Estimates, from a fitted model

Columns: ML-estimated electron affinity EA [eV]; ML-estimated Debye temperature θ_D [K]; ML-estimated volume per atom [Å³]; ML-estimated band gap [eV]; ML-estimated polycrystalline bulk modulus [gigapascals]
B0.24As2S2.76 = 3.9 190 24.3 2.33 13.5
BCr3N4 = 3.8 760 8.26 1.22 262
Hf0.0558Zr0.8742Se2 = 5.1 220 25.1 1.05 36.3
Br3C6CdKN6 = 2.3 160 22.0 5.33 11.1
As4Ge3 = 4.6 280 22.9 0.82 46.7
RbTe2Cl9 = 3.6 150 30.4 2.97 11.5
Cs4SnCl8 = 2.3 120 35.2 4.35 10.8
As2Ca2Mg = 2.0 330 25.3 1.74 46.6